ML-r²SCAN predicts that Ge3Mo9P4 (P6/mmm) has a mean linear CTE at room temperature of 7.8 ×10⁻⁶ K⁻¹.

ML-r2SCAN+rVV10 with HSE06 band edges predicts that N on the O site (N_O) in C19H20O (Cmc21) (remark: further charges may be stable) has a (0/1-) charge transition level above the VBM of 2.76 eV.

ML-r²SCAN gives the (001) surface of CaAu3 (Cmcm) a surface energy σ of 0.83 J m⁻².

ML-r2SCAN+rVV10 gives non-crystalline Ti89B11 (mass density 2.270 g cm⁻³) (remark: a learned potential made the glass) a modulus of elasticity in tension of 109 GPa.

ML-r²SCAN gives the (0001) surface of KAs(BO3)2 (R-3) an ionization potential (IP) of 4.51 eV.

ML-r2SCAN+rVV10 predicts that BaCuScSe3 (Cmcm) has a modulus of elasticity in shear of 32.7 GPa.

ML-PBEsol + SOC gives FTe2Zr6 (P-62m) an electrical resistivity at 300 K of 118 μΩ-cm.

ML-HSE06 + SOC gives the interface of InP with In0.375Ga0.625As0.9375P0.0625, strained to GaAs (001) (remark: this method failed a lab check) a VBO (InP relative to In0.375Ga0.625As0.9375P0.0625) of -0.41 eV.

ML-HSE predicts that an AgCaFeLaO6(101) slab (P-1) (from the bulk band edges) has an ionization potential (IP) of 6.08 eV.

ML-r2SCAN+rVV10 predicts that a RhRuTe2TmZr(11-20) slab (R3m) has a surface energy σ of 1.56 J m⁻².

ML-r²SCAN gives CaMg5SnPt3Au2 (Amm2) a modulus of elasticity in shear of 32.3 GPa.

ML-HSE06 + SOC gives the interface of Zn0.9375Mg0.0625Se with Al0.375Ga0.625P, strained to GaAs (001) (remark: this method failed a lab check) a CBO (Al0.375Ga0.625P relative to Zn0.9375Mg0.0625Se) of -0.08 eV.